Surrogate-model predictions

We ran ML-predicted HSE on a substitutional potassium impurity at the hafnium site paired with a substitutional yttrium impurity at the hafnium site in ordered Hf0.5Zr0.5O2 [Pc] (an ordered alloy) (remark: shallow levels aren't counted) and found that its (-2/-4) thermodynamic transition level below the conduction band edge is 3.68 eV.
When a substitutional barium impurity at the carbon site paired with the nitrogen interstitial in zinc blende carborundum is calculated with ML-estimated HSE (remark: shallow levels aren't counted), the (+3/+2) thermodynamic transition level below the conduction band edge is 2.01 eV.
We ran ML-estimated HSE on a substitutional indium impurity at the scandium site paired with the cobalt interstitial in cubic scandium sesquioxide (remark: shallow levels aren't counted) and found that its (+3/+2) thermodynamic transition level below the conduction band edge is 4.56 eV.
When a substitutional gallium impurity at the tungsten site paired with a substitutional niobium impurity at the tungsten site in 2H-tungsten(IV) selenide is calculated with ML-HSE (remark: shallow levels aren't counted), the (0/-1) thermodynamic transition level below the conduction band edge is 1 eV.
When a substitutional iron impurity at the hafnium site paired with the beryllium interstitial in hafnium(IV) oxide [Pca21] is calculated with ML-estimated HSE (remark: shallow levels aren't counted), the (+2/+1) thermodynamic transition level below the conduction band edge is 5.18 eV.
We ran surrogate HSE on a substitutional palladium impurity at the germanium site paired with the vanadium interstitial in zinc blende Si0.5Ge0.5 (an ordered alloy) (remark: shallow levels aren't counted) and found that its donor ionization energy (+1/0) is 0.78 eV.
We ran ML-estimated HSE on a substitutional carbon impurity at the titanium site paired with the chlorine interstitial in antiferrodistortive strontium titanium trioxide (remark: shallow levels aren't counted) and found that its (+2/+1) thermodynamic transition level below the conduction band edge is 2.89 eV.
When substitutional aluminum paired with substitutional gold in diamond cubic elemental silicon is calculated with ML-estimated HSE (remark: shallow levels aren't counted), the donor ionization energy (+1/0) is 1.01 eV.
We ran ML-predicted HSE on a substitutional boron impurity at the silicon site paired with a substitutional lutetium impurity at the silicon site in alpha-quartz silicon(IV) oxide [P3221] (remark: shallow levels aren't counted) and found that its (-1/-2) thermodynamic transition level below the conduction band edge is 3.92 eV.
When a substitutional rhenium impurity at the calcium site paired with a vacancy on the calcium sublattice in fluorite calcium difluoride is calculated with ML-HSE (remark: shallow levels aren't counted), the (-1/-2) thermodynamic transition level below the conduction band edge is 2.09 eV.